In place of calculations or measurements, all entries below give a machine-learned model's estimate of what the named method would yield. Some random noise has been added.

System: an interface between Ni and Si(001) containing B on a host lattice site (remark: an idealized interface); functional: ML-estimated r2SCAN; segregation energy (dopant energy at the best interface site minus that inside the semiconductor): -0.66 eV.
If ML-estimated r2SCAN is used for S at a site normally held by Ge at the plane of contact between NbNi3 and Ge(111) (remark: an idealized interface), the resulting interfacial segregation energy is -2.52 eV.
Applied to the H-on-Mo substitution and a vacant Te site on neighbouring sites in monolayer MoTe2 (remark: all defects neutral), ML-estimated HSE06 gives the defect-pair binding energy as 1.9 eV.
Using ML-estimated r2SCAN, we find that the work of separation for the W(110)/B-type pentoxide-type Nb2O5(111) junction incorporating a sheet density of 1.1e15 B atoms per cm² (remark: not checked against measurements) is 0.84 J/m².
Within ML-estimated r2SCAN, the relaxed work of separation for antifluorite-type Na2O(111) coated with Cr(110), with 1/3 ML of N at the boundary (remark: not checked against measurements) comes to about 0.2 J/m2.
Entry for a single B atom replacing Zn in the first coordination shell of an interstitial Ti atom in ZnSe: ML-estimated HSE06 binding energy (neutral pair relative to its separate neutral parts, positive if bound) = 2.0 eV.
The ML-estimated r2SCAN number for the impurity-modified work of separation of the Cu(111)-on-TiO2(110) (rutile structure) interface carrying C at a coverage of 1/2 ML (remark: not checked against measurements) is about 0.79 J/m².
Applied to a film of Pb(111) on Hf-ended aluminium diboride-type HfB2(0001) with 6.5e14 atoms/cm² of Si at the interface (remark: not checked against measurements), ML-estimated r2SCAN gives the work of separation (relaxed separated slabs minus the joined interface, per unit area, with the impurity on its preferred side) as 1.5 J/m2.
Note that the ML-estimated r2SCAN energy of segregation (dopant at the optimal interface site minus dopant in the semiconductor) for the HfIr3 (relaxed from COD 1522740)/Si(001) heterointerface hosting one Mn atom in an interstitial position (remark: an idealized interface) is -3.6 eV.
In the case of the 1NN complex of interstitial Al with the Ni_i defect in BN (F-43m) (remark: all defects neutral), the pair binding energy from ML-estimated HSE06 is about 2.9 eV.
Estimated complex binding energy (sum of the two neutral formation energies minus that of the neutral pair) for Mo on the Ti sublattice paired with one vanadium atom in an interstitial position at nearest-neighbour distance in SrTiO3 (I4/mcm) (ML-estimated HSE06): about 2.8 eV.
Property: interstitial trapping energy (energy before capture minus energy after, neutral charge states throughout); system: the defect in germanium made by adding the Ta interstitial to a cluster of two B substituted next to a vacancy; ML-estimated HSE06 value: 5.2 eV.
